# Learned estimates of DFT results (not calculations)

## half-Heusler CoGeNb
ML-TASK results
estimated band gap: 1.27 eV